These calculated values have been blurred a little, so none is exact

Task: estimate the approximate DFT-HSE06 result for the La_Hf–Lu_Hf complex in monoclinic HfO2 [P21/c] (remark: the host may rearrange around La_Hf–Lu_Hf(+2); the host may rearrange around La_Hf–Lu_Hf(+1)).
Answer: trap depth E_c − E_t (2+/+) 5.39 eV